LuFe2Al8Si2 (space group Cmcm), neutral Fe vacancy, Fe-rich / ML-r2SCAN / defect formation energy 2.41 eV
MnNiZnGa (space group P4mm), neutral Mn monovacancy, in the manganese-rich limit / ML-r2SCAN / defect formation energy 0.57 eV